A fitted model's guesses for possibly hypothetical materials (not simulated directly):

Q: What does ML-r2SCAN+D3 give for amorphous Sb8Si7Se58Te27 (remark: a learned potential made the glass)?
A: The form. energy is -0.06 eV/atom.